{"formula": "NaCuZrSe3", "sg": "Cmcm", "case": "neutral missing Zr atom (V_Zr), Zr-rich chemical potentials", "xc": "ML-DFT-r2SCAN", "formation energy [eV]": 5.79}
{"formula": "AgSbO3", "sg": "Fd-3m", "case": "neutral Ag vacancy, Ag-rich", "xc": "ML-DFT-r2SCAN", "formation energy [eV]": 1.30}
{"formula": "GaAl(SbO3)2", "sg": "R-3", "case": "neutral missing O atom (V_O), O-rich chemical potentials", "xc": "ML-DFT-r2SCAN", "formation energy [eV]": 4.44}
{"formula": "Ca6MgO7", "sg": "R-3m", "case": "neutral O vacancy, O-rich", "xc": "ML-DFT-r2SCAN", "formation energy [eV]": 7.14}
{"formula": "CaW3", "sg": "R-3m", "case": "neutral W vacancy, W-rich", "xc": "ML-DFT-r2SCAN", "formation energy [eV]": 2.70}
{"formula": "La3IrC4", "sg": "C2/m", "case": "neutral missing La atom (V_La), La-rich chemical potentials", "xc": "ML-DFT-r2SCAN", "formation energy [eV]": 3.28}
{"formula": "Hf2Nb9Tc", "sg": "C2/m", "case": "neutral missing Nb atom (V_Nb), Nb-rich chemical potentials", "xc": "ML-DFT-r2SCAN", "formation energy [eV]": 2.44}
{"formula": "Ba4AsNTe", "sg": "Cmcm", "case": "neutral missing Ba atom (V_Ba), Ba-rich chemical potentials", "xc": "ML-r2SCAN+rVV10", "formation energy [eV]": 2.90}
{"formula": "Hf3Ge2", "sg": "P4/mbm", "case": "neutral missing Hf atom (V_Hf), Hf-rich chemical potentials", "xc": "ML-DFT-r2SCAN", "formation energy [eV]": 3.05}
{"formula": "Li2ZnGeTeS3", "sg": "Cm", "case": "neutral missing Li atom (V_Li), Li-rich chemical potentials", "xc": "ML-r2SCAN+rVV10", "formation energy [eV]": 2.89}
{"formula": "Zr10Ge7", "sg": "P-31m", "case": "neutral missing Zr atom (V_Zr), Zr-rich chemical potentials", "xc": "ML-DFT-r2SCAN", "formation energy [eV]": 2.38}
{"formula": "CoTa2S6", "sg": "C2/m", "case": "neutral S vacancy, S-rich", "xc": "ML-r2SCAN+rVV10", "formation energy [eV]": 1.69}
{"formula": "Na6CoS4", "sg": "P-3", "case": "neutral missing Na atom (V_Na), Na-rich chemical potentials", "xc": "ML-DFT-r2SCAN", "formation energy [eV]": 2.06}
{"formula": "CsLiZrS3", "sg": "Cmcm", "case": "neutral missing S atom (V_S), S-rich chemical potentials", "xc": "ML-r2SCAN+rVV10", "formation energy [eV]": 4.07}
{"formula": "AgMgInTe3", "sg": "Cm", "case": "neutral Ag vacancy, Ag-rich", "xc": "ML-DFT-r2SCAN", "formation energy [eV]": 0.54}
{"formula": "Li6PuGe2N6", "sg": "C2/m", "case": "neutral missing N atom (V_N), N-rich chemical potentials", "xc": "ML-DFT-r2SCAN", "formation energy [eV]": 2.18}
{"formula": "SiGeSe2O", "sg": "Cmcm", "case": "neutral Si vacancy, Si-rich", "xc": "ML-DFT-r2SCAN", "formation energy [eV]": 4.52}
{"formula": "AgCaGaS3", "sg": "C222_1", "case": "neutral missing S atom (V_S), S-rich chemical potentials", "xc": "ML-DFT-r2SCAN", "formation energy [eV]": 2.27}
{"formula": "HgIn2Te2", "sg": "P21/m", "case": "neutral Te vacancy, Te-rich", "xc": "ML-r2SCAN+rVV10", "formation energy [eV]": 1.39}
{"formula": "Sr2MnB6O12", "sg": "R-3", "case": "neutral missing O atom (V_O), O-rich chemical potentials", "xc": "ML-DFT-r2SCAN", "formation energy [eV]": 5.94}
{"formula": "Na3Ca2VS4O6", "sg": "P-1", "case": "neutral missing S atom (Va_S), S-rich chemical potentials", "xc": "ML-r2SCAN+U", "formation energy [eV]": 0.77}
{"formula": "K2Pd3O4", "sg": "Immm", "case": "neutral missing O atom (V_O), O-rich chemical potentials", "xc": "ML-DFT-r2SCAN", "formation energy [eV]": 2.87}
{"formula": "Mg2HgN2", "sg": "P4_2/mcm", "case": "neutral missing N atom (V_N), N-rich chemical potentials", "xc": "ML-r2SCAN+rVV10", "formation energy [eV]": 0.71}
{"formula": "Al2TeSe", "sg": "P-6m2", "case": "neutral missing Te atom (V_Te), Te-rich chemical potentials", "xc": "ML-r2SCAN+rVV10", "formation energy [eV]": 2.97}
{"formula": "CaFe(CO3)2", "sg": "R-3", "case": "neutral missing Fe atom (V_Fe), Fe-rich chemical potentials", "xc": "ML-r2SCAN+U", "formation energy [eV]": 3.10}
{"formula": "TiCrO", "sg": "Cmcm", "case": "neutral missing O atom (V_O), O-rich chemical potentials", "xc": "ML-DFT-r2SCAN", "formation energy [eV]": 5.44}
{"formula": "Sr5Ag2P7N7O15", "sg": "P41", "case": "neutral O vacancy, O-rich", "xc": "ML-r2SCAN+rVV10", "formation energy [eV]": 3.72}
{"formula": "C19H15N3O2", "sg": "P-1", "case": "neutral missing C atom (V_C), C-rich chemical potentials", "xc": "ML-DFT-r2SCAN", "formation energy [eV]": 0.21}
{"formula": "Mg3Ac4ScTi8O24", "sg": "R-3", "case": "neutral missing O atom (V_O), O-rich chemical potentials", "xc": "ML-DFT-r2SCAN", "formation energy [eV]": 6.44}
{"formula": "Pu6Mg2PaP3N12", "sg": "P1", "case": "neutral missing N atom (V_N), N-rich chemical potentials", "xc": "ML-DFT-r2SCAN", "formation energy [eV]": 1.74}
{"formula": "Ti3TaC4", "sg": "Cmmm", "case": "neutral missing C atom (V_C), C-rich chemical potentials", "xc": "ML-DFT-r2SCAN", "formation energy [eV]": 0.63}
{"formula": "YScZrO5", "sg": "P-1", "case": "neutral missing O atom (V_O), O-rich chemical potentials", "xc": "ML-DFT-r2SCAN", "formation energy [eV]": 6.60}